Crystal	Symmetry	Theory	Result
Ca2Cl5Cs	I4/mcm	ML-r²SCAN+rVV10	m_h* 3.5 mₑ
CaZn2Br6·6H2O	C2/m	ML-r²SCAN+rVV10	m_h* 3.5 mₑ
Ca2O4Sn	Pccn	ML-r²SCAN	m_h* 4.0 mₑ
O7PdTa2	Pnna	ML-r²SCAN	m_h* 3.3 mₑ
CdCrRhS4	Imma	ML-r²SCAN	m_h* 2.12 mₑ
Zn3InRu2O9	P212121	ML-r²SCAN	m_h* 8.6 mₑ
S3Sn2Sr	Imm2	ML-r²SCAN+rVV10	m_h* 0.189 mₑ
H7K2Mn	C2/c	ML-r²SCAN	m_h* 21.0 mₑ
O2SeTl2	Cmc21	ML-r²SCAN+rVV10	m_h* 1.27 mₑ
CCuNbO5	Fmmm	ML-r²SCAN	m_h* 4.9 mₑ
AlF6Nd	R-3	ML-r²SCAN	m_h* 9.6 mₑ
AuCl6CsSi2	Pa-3	ML-r²SCAN	m_h* 7.1 mₑ
C2HfO6Tl2	R-3m	ML-r²SCAN+rVV10	m_h* 1.94 mₑ
Ba3GeSe4	Pmm2	ML-r²SCAN	m_h* 1.13 mₑ
CuF6GaLi2	Pnnm	ML-r²SCAN	m_h* 22.4 mₑ
F4H7NSi13	P21	ML-r²SCAN+rVV10	m_h* 1.09 mₑ
Ca3InGa3N6	P-1	ML-r²SCAN	m_h* 1.34 mₑ
I6KNaSn2	R3	ML-r²SCAN+rVV10	m_h* 0.282 mₑ
Cl8CoNa6	P-3c1	ML-r²SCAN+U+rVV10	m_h* 7.3 mₑ
FLi5O4Zn	Cc	ML-r²SCAN+U	m_h* 3.8 mₑ
Br2CrCuHO5Sm	Imm2	ML-r²SCAN+rVV10	m_h* 2.27 mₑ
Gd6O34W9Zn	C2/m	ML-r²SCAN+U	m_h* 8.5 mₑ
Al2CaMn2O6	P-1	ML-r²SCAN+U	m_h* 7.7 mₑ
ErNaSe2	R-3m	ML-HSE06 with spin-orbit coupling where it matters, averaged at 300 K, over all directions	average hole effective mass (HSE06) 0.69 mₑ
Cs2O3Sr2	I213	ML-r²SCAN+rVV10	m_h* 3.8 mₑ
Ni2Rh2O5	P321	ML-r²SCAN+U	m_h* 4.6 mₑ
ClILi5N	Imm2	ML-r²SCAN	m_h* 6.2 mₑ
F12MgV2	P1	ML-r²SCAN+U	m_h* 22.5 mₑ
Ag2O13Ta2TeZr2	C2/c	ML-r²SCAN	m_h* 6.5 mₑ
FPS2	Pna21	ML-r²SCAN+rVV10	m_h* 2.25 mₑ
Br6In2Sn	P-1	ML-r²SCAN+rVV10	m_h* 1.51 mₑ
Fe3H6NbO14PbS	R3m	ML-r²SCAN+U	m_h* 3.4 mₑ